Surrogate-model predictions

{"compound": "GaP", "system": "Li interstitial adjacent to a Ga self-interstitial", "method": "estimated HSE06", "remark": "shallow levels aren't counted", "(2+/0) thermodynamic transition level above the valence band edge [eV]": 1.61}